Approximate values from a learned model for real and hypothetical materials

According to ML-HSE06, PbHfSi2O7 (space group C2) has a predicted minimum direct band gap of 5.16 eV.
At the ML-r²SCAN level, Ti5PtSi2 (space group I4/mcm) shows a C13 of 103 GPa.